Surrogate-model predictions

cubic FeNi3 (110) on top of tetragonal CuAl2 (110) was studied in surrogate r2SCAN+rVV10, where its work of separation per unit area equals 4.19 J/m2.
Within surrogate r2SCAN+rVV10, trigonal La2O2Se (0001) on top of orthorhombic Cu2ZnSiS4 (010) is found to have a work of separation per unit area of 0.6 J/m2.
rhombohedral KNdS2 (0001) on top of tetragonal CdAs2 (100) was studied in surrogate r2SCAN+rVV10, where its work of separation per unit area equals 0.65 J/m2.
Within surrogate r2SCAN+rVV10, cubic YAg (111) on top of cubic PdAs2 (111) is found to have a work of separation per unit area of 3.74 J/m2.
Within surrogate r2SCAN+rVV10, cubic Ti3AlC (100) on top of orthorhombic ZnCl2 (100) (remark: this method failed a lab check: work of separation) is found to have a work of separation per unit area of 1.17 J/m2.
orthorhombic Sr2Nb2O7 (010) on top of cubic TiPtGe (100) was studied in surrogate r2SCAN+rVV10, where its work of separation per unit area equals 0.86 J/m2.
cubic Ta3Al2C (110) on top of tetragonal RuIn3 (101) was studied in surrogate r2SCAN+rVV10 (remark: this method failed a lab check: work of separation), where its work of separation per unit area equals 3.17 J/m2.
Within surrogate r2SCAN+rVV10, orthorhombic GeAsSe (001) on top of rhombohedral MgCN2 (01-12) is found to have a work of separation per unit area of 0.27 J/m2.